Surrogate-model predictions for materials that may not exist (not simulated directly):

| Compound | Space group | Theory | Imaginary part of the dielectric constant due to interband transitions at 1 eV |
|---|---|---|---|
| YRhGa5 | P4/mmm | ML-r²SCAN | 29.0 |
| Lu3Ta6Ti2VCdC10 | P4/mmm | ML-r²SCAN | 31.6 |
| CaAl2H2 | P-3m1 | ML-r²SCAN | 1.95 |
| La2Pd3Al4Ga | P-4m2 | ML-r²SCAN | 32.7 |
| CuAg2Au | P4/nmm | ML-r²SCAN | 11.1 |
| Y4Hf2Zr2Sb2WC7 | P63/mmc | ML-r²SCAN | 26.8 |
| Mg6V2Fe | P-3m1 | ML-r²SCAN | 54.6 |
| LaZn2Ge2 | P4/nmm | ML-r²SCAN | 26.3 |
| Ta2B | Fddd | ML-r²SCAN | 31.4 |
| ZrAu2Zn6 | C2/m | ML-r²SCAN | 41.0 |
| Zr2Pd3 | I4/mmm | ML-r²SCAN | 26.3 |
| ZrSb | P63/mmc | ML-r²SCAN | 26.2 |
| Ba4Ca6Ti10Ni5 | Immm | ML-r²SCAN | 30.1 |
| Sr4BaIn2 | R-3m | ML-r²SCAN | 23.0 |
| NiBTe | P21/c | ML-r²SCAN | 20.8 |
| Sr3Ni5Ag7Pt3 | R-3m | ML-r²SCAN | 34.2 |
| Te7Ag | Fm-3m | ML-r²SCAN | 47.6 |
| MnSSe3 | P21/m | ML-r²SCAN+rVV10 | 13.3 |
| Ca2Fe2P4RuRh | I-4m2 | ML-r²SCAN | 27.2 |
| Zr5NbRh4 | P4/mmm | ML-r²SCAN | 43.8 |
| La6Pt2Se3S | Amm2 | ML-r²SCAN+rVV10 | 20.8 |
| ScNi7As2 | I4/mmm | ML-r²SCAN | 35.2 |
| MgTiNiGe | P4mm | ML-r²SCAN | 32.0 |
| LaSrPd2In2 | P-3m1 | ML-r²SCAN | 24.4 |
| HfZr2Au6 | C2/m | ML-r²SCAN | 27.6 |
| Y3LaPt12 | P4/mmm | ML-r²SCAN | 13.4 |
| BaCaPd4Ge2 | P-6m2 | ML-r²SCAN | 7.8 |
| Cu3Sr2Ga9 | Immm | ML-r²SCAN | 42.0 |
| La6Mg3TiGa4Pt5 | Fm-3m | ML-r²SCAN | 34.4 |
| Bi2Te | I41/amd | ML-r²SCAN+rVV10 | 36.4 |
| Sc3Ru2Zn | P-3m1 | ML-r²SCAN | 38.0 |
| AcBi2O4Te | P4/mmm | ML-r²SCAN | 2.22 |